ML estimates for known or invented materials.

cadmium(10$\bar{1}$0)/phosphorene monolayer junction by ML-r2SCAN+rVV10 with HSE06 band edges (remark: this method failed a lab check) -> Schottky barrier height for electrons 0.32 eV
In6IrO12 in R-3, neutral In vacancy, In-rich by ML-r²SCAN -> formation enthalpy 7.19 eV
TlRuB in Pmma by ML-r²SCAN -> formation energy -0.07 eV atom⁻¹
Rh$_{2}$W$_{5}$ in Pm by ML-r²SCAN -> plasma frequency 4.81 eV
trigonal CaCd$_{2}$P$_{2}$(0001)/cubic aluminum antimonide (110) heterojunction, fit 2 by ML-r2SCAN+rVV10 with HSE06 band edges -> E$_{v}$(CaCd$_{2}$P$_{2}$) - E$_{v}$(AlSb) -0.05 eV
La2Ir7I12Cl15 in P3c1 by ML-HSE06 -> predicted energy band gap 2.20 eV
Hf$_{3}$Mo$_{2}$Pd in Cmmm by ML-r2SCAN, quasi-harmonic to first order -> direction-averaged linear expansion coefficient α$_{L}$(300 K) computed with the r2SCAN functional 7.3 10⁻⁶/K
Ba$_{3}$Ti$_{2}$O$_{6}$ in I4/mmm by ML-HSE06 -> predicted energy band gap 0.00 eV
YSi in Pnma, (001) surface by ML-r²SCAN -> workfunction 3.08 eV
CaP2O6 in Cc, N on O's site by ML-r2SCAN with HSE06 band edges (remark: further charges may be stable) -> (0/-) defect level above the top of the valence band 2.54 eV
Si$_{0.5}$La$_{0.38}$Al$_{0.12}$O$_{1.75}$ glass by ML-r²SCAN (remark: a learned potential made the glass) -> formation energy per atom (ΔE$_{f}$) -3.29 eV atom⁻¹
Cs2H2Te in C2/c, (010) surface, from the bulk band edges by ML-HSE06 -> IP 4.12 eV